| Formula | Symmetry | Theory | Estimated VBM–CBM gap [eV] |
|---|---|---|---|
| K2Cs3Sb5O15 | No. 14 | ML-r2SCAN meta-GGA | 2.41 |
| V2ZnO2F8 | No. 2 | ML-r2SCAN+rVV10 | 3.55 |